Estimates, from a fitted model

# ML-estimated thermal conductivity [W m⁻¹ K⁻¹]
BaSi₃O₇: 2.4
rhombohedral terbium aluminum sulfide (TbAlS₃) (R3̄c): 1.6
cesium rubidium nitride (Cs₀.₄Rb₀.₆N₁.₈₇): 1.2
NaLaHf2O6: 2.6
HfS5: 5.1
AlYbTb₆S₆O₆: 2.2
gold selenide (Au₂Se₃): 1.3
rubidium barium bromide (RbBa₂Br₅): 0.65
sodium tin bromide (NaSn₂Br₅): 0.45
La4Hf2B2O13: 2.5
gallium bismuth oxide (Ga₅Bi₃O₁₂): 4.0
cesium copper arsenide (Cs₂CuAs): 0.8
monoclinic Ce₃BCCl₃ (P2₁/m): 2.5
manganese cadmium oxide (MnCdO₃): 3.3
scandium silver iron selenide (Sc₃Ag₃FeSe₇): 0.9
Fe₂Ge₂O₇: 8
Mg-Ta-Bi compound MgTaBi: 4.9
Pnma BeGa1.982Cr0.018O4: 11
TeSb: 1.0
Os₂InI₈Br₃: 0.62
LaTe2InO: 1.3
scandium aluminum nitride (Sc₀.₁₁Al₀.₈₉N): 10
GdMgP: 2.9
cubic ytterbium yttrium aluminum oxide (Yb₂.₉₁Y₀.₀₉Al₅O₁₂) (Ia3̄d): 6.5